Ge(100)/Cu$_{2}$O(110) stack by ML-r2SCAN+rVV10 (remark: this method failed a lab check) => interfacial work of separation 1.67 J/m2
Fm-3m SrF2(110) on I4/mmm Ba2ZrO4(001) by ML-r2SCAN+rVV10 (remark: this method failed a lab check) => interfacial work of separation 0.81 J/m2
BaF$_{2}$(110)/SiGe(110) stack, fit 2 by ML-r2SCAN+rVV10 (remark: this method failed a lab check) => interfacial work of separation 0.63 J/m2
P4/nmm PrSF(001) on Pm-3m BaSnO3(100), fit 2 by ML-r2SCAN+rVV10 (remark: this method failed a lab check) => interfacial work of separation 1.07 J/m2
Al(100)/RbErO$_{2}$(10$\bar{1}$4) stack by ML-r2SCAN+rVV10 (remark: this method failed a lab check) => interfacial work of separation 0.91 J/m2
AlGaAs$_{2}$(100) [zincblende (110)]/tetragonal HfO$_{2}$(100) stack by ML-r2SCAN+rVV10 (remark: this method failed a lab check) => interfacial work of separation 1.37 J/m2
AlN(10$\bar{1}$0)/Sb$_{2}$Te$_{3}$(0001) stack by ML-r2SCAN+rVV10 (remark: this method failed a lab check) => interfacial work of separation 0.51 J/m2
Ca$_{3}$Ti$_{2}$O$_{7}$(100)/AlAsO$_{4}$(01$\bar{1}$2) stack by ML-r2SCAN+rVV10 (remark: this method failed a lab check) => interfacial work of separation 1.61 J/m2